Crystal  Space group  Functional  Maximum shear piezoelectric charge constant [pC/N]
ZnGa2Te2S2  C2  ML-r2SCAN+rVV10 and r2SCAN  4.2
Ce3Zn4Cr3CdS14  Iba2  ML-r2SCAN+rVV10 and r2SCAN  6.2
Y3USi2O11  C222_1  ML-r2SCAN+U and HSE06  4.8
Ba2ScInO5  Cmc2_1  ML-r2SCAN+rVV10 and r2SCAN  16.0
Ba2InGaO5  Ima2  ML-r²SCAN  9.8
BaCaP2  P-62m  ML-r2SCAN+rVV10 and r2SCAN  4.3
Li2MgBeSi2As2  I-4  ML-r2SCAN+rVV10 and r2SCAN  6.2
BaMnTeO6  C2  ML-r2SCAN+U and HSE06  10.1